Formula & Space group & Case & Functional & Remark & Result \\
\hline
CdTe(100) on a HfPdSn(100) substrate & - & - & ML-r2SCAN+rVV10 & this method failed a lab check & work of separation per unit area 1.75 J m-2 \\
Sr4Zn2Ga4O11 & C2/c & O migration by the vacancy mechanism, charge: -2, path: the easiest & ML-r2SCAN on a learned potential's paths & - & migration energy 0.72 eV \\